interface between Pt3Zn and ZnS (001) / ML-r2SCAN / interface energy per unit area: 1.11 J/m^2
interface between YPd3 and H-terminated diamond (001) / ML-r2SCAN / interface energy per unit area: 1.46 J/m^2
interface between Re and GaAs (001) / ML-r2SCAN / interface energy per unit area: 1.65 J/m^2
interface between V4As3 and β-Ga2O3 (001) / ML-r2SCAN / interface energy per unit area: 1.27 J/m^2
interface between RhSn2 and Si (111) / ML-r2SCAN / interface energy per unit area: 0.47 J/m^2
interface between Nb3Ge and ZnSe (001) / ML-r2SCAN / interface energy per unit area: 0.53 J/m^2
interface between NbIr and AlGaSb2 (001) / ML-r2SCAN / interface energy per unit area: 0.78 J/m^2
LaIr5 on ZnSe(110) / ML-r2SCAN / interface energy per unit area: -0.49 J/m^2
Cr3Si on β-Ga2O3(-201) / ML-r2SCAN / interface energy per unit area: 1.30 J/m^2
interface between Ta2AlC and Ga2AsP (110) / ML-r2SCAN / interface energy per unit area: 0.61 J/m^2
interface between Ta2B and GaN (0001) / ML-r2SCAN / interface energy per unit area: 1.26 J/m^2
interface between TiRh3 and InAs (110) / ML-r2SCAN / interface energy per unit area: 0.59 J/m^2
HfN on InGaAs2(110) / ML-r2SCAN / interface energy per unit area: 1.28 J/m^2
interface between V2AlC and BeTe (110) / ML-r2SCAN / interface energy per unit area: 0.95 J/m^2
interface between CaPb3 and c-BN (001) / ML-r2SCAN / interface energy per unit area: 3.87 J/m^2
interface between ScIr and diamond (110) / ML-r2SCAN / interface energy per unit area: 3.64 J/m^2